Rough figures, taken from calculations and perturbed at random

approximate HSE06 run on monoclinic HfO2 (P21/c), C on O's site next to Zr on Hf's site finished: (+1/-2) charge transition level above the VBM = 2.36 eV